Surrogate-model predictions

| crystal | case | functional | migration barrier [eV] |
|---|---|---|---|
| anatase TiO2 | O-site P with an adjacent O vacancy in the -1 charge state | estimated HSE06 | 2.9 |
| SiC | substitutional Mg on the C sublattice diffusing with a C vacancy carrying total charge -4, 4H | estimated r2SCAN | 4.31 |